{"formula": "Bi₂₄O₃₃(PO₄)₂", "sg": "No. 16", "xc": "ML-r²SCAN", "electron effective mass [electron masses]": 0.61}
{"formula": "KTiVCl6", "sg": "C2/c", "xc": "ML-r2SCAN+U", "electron effective mass [electron masses]": 14.8}
{"formula": "TlBi(CO₃)₂", "sg": "No. 4", "xc": "ML-HSE06", "electronic permittivity": 3.56}
{"formula": "PtIn₆Al₂O₈", "sg": "No. 225", "case": "(1 1 1) surface, from the bulk band edges", "xc": "ML-HSE06", "ionization energy [eV]": 5.69}
{"formula": "SrIrAs₂", "sg": "No. 166", "xc": "ML-r²SCAN", "plasma frequency [eV]": 3.75}
{"formula": "Ca₄Rh₇P₆", "sg": "No. 229", "case": "neutral calcium vacancy, Ca-rich conditions", "xc": "ML-r²SCAN", "formation energy [eV]": 3.03}
{"formula": "InAs0.75P0.25/AlSb on GaAs(001)", "xc": "ML-HSE06 with spin–orbit coupling", "remark": "this method failed a lab check", "electron barrier from the first layer into the second [eV]": 0.49}
{"formula": "amorphous Se₀.₆₁Sb₀.₃₃Ge₀.₀₆", "xc": "ML-r2SCAN+rVV10", "remark": "a learned potential made the glass", "density [g/cm³]": 5.02}